# Surrogate-model predictions for possibly hypothetical materials (not first-principles results)

formula & space group & system & theory & four-phonon percentage of the total scattering rate of heat-carrying phonons \\
\hline
magnesiochromite (MgCr$_2$O$_4$) & - & T/K = 300 & ML-r2SCAN+U & 2.89 \\
Nd4HfCrSnSe3O10 & P42nm & at 300 K & ML-r2SCAN meta-GGA & 7.9 \\